Q: What does ML-r2SCAN give for Rh and Al on each other's sites in RhAl [Pm-3m] (charge: 0)?
A: The site-exchange energy for two neighboring atoms is 4.2 eV.

Task: estimate the ML-r2SCAN result for trigonal MnCrNbO6 [P312, #149].
Answer: E_form -2.4 eV per atom

Q: What does ML-r2SCAN+rVV10 give for a film of tetragonal Nb3B2(110) on cubic SrTiO3(100) (remark: this method failed a lab check)?
A: The W_sep is 2.7 J/m².

Task: estimate the ML-r2SCAN result for the (310) surface of Zr3Ta8C7 [C2/m].
Answer: E_vac − E_F 3.9 eV

Task: estimate the ML-r2SCAN result for SrRuRh2Mg4 [R-3m].
Answer: bulk elastic modulus 65 GPa

Q: What does ML-r2SCAN give for hexagonal Y27NiB53 [P-6m2, #187]?
A: The E_form is -0.6 eV per atom.

Task: estimate the ML model of a dielectric-dependent hybrid + spin-orbit coupling result for the AgNbO3–SrGe0.75Ti0.25O3 heterointerface, coherently strained to (001)-oriented CaZr0.5Ge0.5O3 (remark: this method failed a lab check).
Answer: E_v(AgNbO3) - E_v(SrTi0.25Ge0.75O3) 0.9 eV

Task: estimate the ML-r2SCAN+rVV10 result for YInS3 [P-1].
Answer: E_form -1.5 eV per atom

Q: What does ML-r2SCAN+U give for triclinic Ag2CuMgF6 [P-1, #2]?
A: The predicted band gap is 2.0 eV.

Task: estimate the ML-r2SCAN result for glassy Ge49Si8Se43 (at.%) (remark: a learned potential made the glass).
Answer: DC dielectric constant 18

Task: estimate the ML-HSE06 result for monoclinic FrP2IO8 [C2/m, #12].
Answer: electronic contribution to the dielectric constant 3.1

Task: estimate the ML-r2SCAN with HSE06 band edges result for vanadium incorporated on the Pb sublattice in monoclinic PZT 80/20 [Cm, #8] (remark: further charges may be stable).
Answer: trap level E_t − E_v (1+/0) 2.5 eV

Q: What does ML-r2SCAN give for glassy Sb19Se36S45 (at.%) (remark: a learned potential made the glass)?
A: The DC dielectric constant is 13.

Task: estimate the ML-HSE06 on a learned potential's paths result for migration of the O vacancy in monoclinic Hf3Ti2Ge15O40 [P2_1, #4] (ion charge: -2, path: the easiest).
Answer: migration barrier 1.2 eV

Q: What does ML-r2SCAN give for orthorhombic Ba8Sc12AlNi16Rh3 [Cmm2, #35]?
A: The bulk elastic modulus is 40 GPa.

Q: What does ML-r2SCAN give for ErMg [P2/m] (remark: without LO-TO splitting)?
A: The highest Γ-point phonon frequency is 230 cm-1.